ML-r2SCAN+rVV10 with HSE06 band edges gives cubic Si(100) with a tetragonal AgInS<sub>2</sub>(110) overlayer, fit 3 a valence band offset (AgInS<sub>2</sub> relative to Si) of -0.77 eV.